Predictions of a model fitted to DFT (not simulated directly)

interface between La(111) and zinc blende-type BN(110) by ML-r²SCAN+rVV10 with HSE06 band edges -> Schottky barrier Φn 2.70 eV
GaAs0.375Sb0.625/AlAs0.9375P0.0625 interface on GaSb(001) by ML-HSE06 + SOC (remark: this method failed a lab check) -> conduction band discontinuity ΔEc (positive if higher in AlAs0.9375P0.0625) 0.21 eV
Sr3Au on amorphous SiO2 by ML-r²SCAN (remark: a learned potential made the glass; this method failed a lab check) -> effective work function 2.89 eV
amorphous Si89Y11 oxynitride with 54% N by ML-r²SCAN+rVV10 (remark: a learned potential made the glass) -> E_form -1.95 eV/atom
Cs5InSiBiAs2P [P-1] by ML-r²SCAN+rVV10 (remark: without LO-TO splitting) -> maximum zone-center phonon frequency (no LO-TO splitting) 464 cm-1
Ta2W2C3 [I4/mmm], (110) facet by ML-r²SCAN -> γ_surf 1.85 J/m^2
KAuBr3 [Pm-3m] by ML-r²SCAN -> shear elastic modulus 11.5 GPa
Bi2CrTe4 [R-3m] by ML-r²SCAN+rVV10 (remark: without LO-TO splitting) -> maximum zone-center phonon frequency (no LO-TO splitting) 170 cm-1
MgZrOsSn [F-43m] by ML-r²SCAN -> E_form -0.29 eV/atom
melt-quenched amorphous molybdenum-tellurium-selenium (18 at.% Mo, 38 at.% Te and 44 at.% Se) by ML-r²SCAN with HSE06's shift (remark: a learned potential made the glass; this method failed a lab check) -> predicted optical band gap (Tauc) 1.03 eV
Sr2Sn10P13Au7 [I-43m], (100) facet by ML-r²SCAN+rVV10 -> γ_surf 0.87 J/m^2
amorphous titanium-yttrium-boron (67 at.% Ti, 25 at.% Y and 8 at.% B) by ML-r²SCAN (remark: a learned potential made the glass; the modulus is about 15% above a fully relaxed glass's) -> elastic modulus (E) 66 GPa
PdSi4P4 [P1] by ML-r²SCAN -> plasma frequency 0.73 eV
CuHg2AlSe4 [I-4], Mg incorporated on the Al sublattice (Mg_Al) by ML-r²SCAN+rVV10 with HSE06 band edges (remark: further charges may be stable) -> acceptor level (0/-) above Ev 0.02 eV
Nb2V4O9 [P3c1], (10-10) surface by ML-r²SCAN+U -> ionisation energy 3.87 eV
Ca2MgTe3 [P-3m1] by ML-r²SCAN -> valence-band hole effective mass 0.60 m_0